Surrogate-model predictions

Nb₃Sn(100) (Pm3̄n) on a CaO(100) (Fm3̄m) substrate by surrogate r2SCAN+rVV10 (remark: this method failed a lab check: work of separation) -> work of separation 1.3 J/m2
BaBr₂(101) (Pnma) on an AlN(101̄0) (P6₃mc) substrate by surrogate r2SCAN+rVV10 -> work of separation 0.9 J/m2
Mo₂N(101) (I4₁/amd) on a Cs(100) (Im3̄m) substrate by surrogate r2SCAN+rVV10 -> work of separation 1.1 J/m2
ScAl₃(110) (Pm3̄m) on a Nb₂C(100) (Pnma) substrate by surrogate r2SCAN+rVV10 -> work of separation 3.6 J/m2
V(110)/ZrO2-terminated cubic perovskite-type BaZrO₃(001) by surrogate r2SCAN+rVV10 (remark: this method failed a lab check: a work of adhesion's change between two substrates) -> work of separation 1.9 J/m2
FeNi₃(100) (Pm3̄m) on a Cu₆Sn₅(001) (C2/c) substrate by surrogate r2SCAN+rVV10 -> work of separation 3.1 J/m2
MgAu(111) (Pm3̄m) on a Ba₃SnO(100) (Pm3̄m) substrate by surrogate r2SCAN+rVV10 -> work of separation 1.6 J/m2
Fm-3m Ni(100) on I-42d CuPN2(101) by surrogate r2SCAN+rVV10 (remark: this method failed a lab check: work of separation) -> work of separation 2.3 J/m2
K(110) on C(110) (diamond structure) by surrogate r2SCAN+rVV10 (remark: this method failed its lab check) -> work of separation 1.3 J/m2
P-3m1 SiTe2(10-10) on P63/mmc V2AlC(0001) by surrogate r2SCAN+rVV10 -> work of separation 3.2 J/m2
P63/mmc V2AlC(0001) on R-3m RbSmS2(10-14) by surrogate r2SCAN+rVV10 (remark: this method failed a lab check: work of separation) -> work of separation 2 J/m2
La(100) (Fm3̄m) on a HfSe₃(001) (P2₁/m) substrate by surrogate r2SCAN+rVV10 (remark: this method failed a lab check: work of separation) -> work of separation 3.4 J/m2
LaNi₂(110) (Fd3̄m) on an AgCoO₂(0001) (P6₃/mmc) substrate by surrogate r2SCAN+rVV10 (remark: this method failed a lab check: work of separation) -> work of separation 3.8 J/m2
HfC(100) (Fm3̄m) on an Ag₂O(100) (Pn3̄m) substrate by surrogate r2SCAN+rVV10 (remark: this method failed a lab check: work of separation) -> work of separation 2.4 J/m2
Pm-3m FeRh(100) on I4/mmm Sr2TiO4(001) by surrogate r2SCAN+rVV10 (remark: this method failed a lab check: work of separation) -> work of separation 1.7 J/m2
NbAs₂(201̄) (C2/m) on a Pt₂Si₃(0001) (P6₃/mmc) substrate by surrogate r2SCAN+rVV10 -> work of separation 2 J/m2